Estimates from a network trained on simulations for known or invented materials (not calculations).

## Ba₄MnSc₂S₆F₄(001) slab [#64]
ML-r2SCAN results
estimated E_g,surf: 2.04 eV

## Zn0.6875Cd0.3125S0.75Se0.25/Si0.15625Ge0.84375 on GaAs(001)
ML-HSE06 + SOC results
estimated bandgap of Zn₀.₆₈₇₅Cd₀.₃₁₂₅S₀.₇₅Se₀.₂₅: 2.42 eV

## Se2SnAs [P63/mmc]
ML-r2SCAN results
bulk modulus: 42 GPa

## P6/mmm SrAg₅(0001)/Pm3̄m KMnF₃(111) interface
ML-r²SCAN+rVV10 with HSE06 band edges results
remark: this method failed a lab check
Φ_Bp: 2.92 eV

## Sr₂NiReO₆ [#12]
ML-r2SCAN results
DOS at E_F: 0.351 per eV per atom

## La₄CAs [#109]
ML-r2SCAN results
Debye temperature (Θ_D): 204 K

## LiMgCdSi₂Ge₃As₇ [#14]
ML-r²SCANh results
estimated band gap including spin-orbit coupling: 1.54 eV

## Sr₃InO [#12]
ML-r²SCAN+rVV10 results
energy of the lowest-lying plasmon: 8.3 eV

## Zn₄SiP₃N₉ [#36]
ML-r2SCAN results
stiffness matrix element C44: 104.3 GPa

## Ca2ClBr3 [P-3m1]
ML-r²SCAN + SOC results
band gap E_g including spin-orbit coupling (r2SCAN): 5.14 eV

## LuPO4 [P2/c]
ML-r2SCAN results
max. phonon frequency: 1198 cm^-1

## Be₂TeSe [#160], T = 300 K
ML-r²SCAN+rVV10 results
4ph percentage of the scattering rate of heat-carrying modes: 7.2